README: all listed values are machine-learned estimates of what the stated method would give and should not be cited as calculations or measurements. Some random noise has been added.

With surrogate DFT (r2SCAN), the energy of segregation (dopant at the optimal interface site minus dopant in the semiconductor) for Sn occupying one Si site at the interface of Cu<sub>3</sub>Se<sub>2</sub> (relaxed from COD 9009856) on Si (001) (remark: an idealized interface) is -0.3 eV.
Within surrogate DFT (r2SCAN), the segregation energy per atom (most stable interface position minus a position inside the semiconductor) for the Fe interstitial at the buried interface of EuSi<sub>2</sub> (ThSi2 type)-covered Si (110) (remark: an idealized interface) comes to -2.7 eV.
For the Li_i defect at the interface of HfRu on Si (001) (remark: an idealized interface), the interface segregation energy (lowest-energy interface site minus semiconductor bulk site) expected from surrogate DFT (r2SCAN) is -0.50 eV.
What does surrogate DFT (r2SCAN) give for the segregation energy (negative when the best interface site is more stable than a site inside the semiconductor) of substitutional Bi at the interface that Si (001) forms with Ta<sub>2</sub>Ni (remark: an idealized interface)? -0.8 eV.
When a substitutional In atom sitting between the Os (hcp) film and the Ge (001) surface (remark: an idealized interface) is treated with surrogate DFT (r2SCAN), the dopant segregation energy (best interface site relative to the semiconductor interior, negative if the interface is preferred) is -0.6 eV.
Density functional theory with surrogate DFT (r2SCAN) puts the segregation energy (energy change on moving the dopant from inside the semiconductor to its most stable interface site) for a single Ni interstitial at the interface of SiGe (001) with an overlayer of amorphous Ti<sub>0.8</sub>Si<sub>0.2</sub>O<sub>2</sub> (remark: an idealized interface; a learned potential made the glass) at 0.05 eV.
What does surrogate DFT (r2SCAN) give for the energy of segregation (dopant at the optimal interface site minus dopant in the semiconductor) of Zn at an interstitial site at the buried interface of WB<sub>2</sub>-covered Si (111) (remark: an idealized interface)? about -2.2 eV.
The interface segregation energy (lowest-energy interface site minus semiconductor bulk site) obtained with surrogate DFT (r2SCAN) for the N_Ge substitutional defect at the interface of V<sub>3</sub>Ge on Ge (110) (remark: an idealized interface) is -2.74 eV.
